Estimates, from a fitted model

Columns: ML-estimated bandgap [electron volts]; ML-estimated melting point [K]
Sr1.5Ca0.5NaReO6: 2.49 1690
rubidium sodium niobium oxide (Rb0.6Na0.4NbO3): 3.45 1465
CeSSe: 1.33 1703
CdAl2Te3S (No. 1): 2.57 1270
Li2Cd3Te0.75Se3.25O12: 4.35 952
yttrium gallium indium sulfide (Y4GaInS9): 2.68 1502
potassium cesium chloride (K0.38Cs0.62Cl) (No. 225): 8.09 906
Ga2Se0.14S2.86 (No. 216): 2.94 1363
GeY(Se2Si5)2: 1.14 1248
GeS0.4I1.6: 2.13 561
Na3Mn2As3Se8: 1.67 805
Ga2GePbS6: 2.50 1071
BaEu6Ge3B6Li2O26: 3.36 1557
Cu2HgGeO3Te: 1.05 1053
strontium magnesium sulfide (Sr0.1Mg0.9S): 4.74 1840
Ba3La0.8Er1.2Cl2O5: 4.87 1901
K0.05Cs0.95FeTiO4: 2.55 1443
AlTeBO2: 3.38 1128
CsNdS1.8Se0.2: 3.33 1745
Ga(ClO3)3: 6.68 443
rubidium tin tantalum selenide (RbSnTaSe5): 1.23 1057
rubidium potassium lanthanum sulfide (Rb0.9K0.1LaS2): 3.80 1732
dysprosium titanium selenide (DyTiSe3): 0.42 1636
Pr1.5B0.5O3 (No. 206): 4.75 2164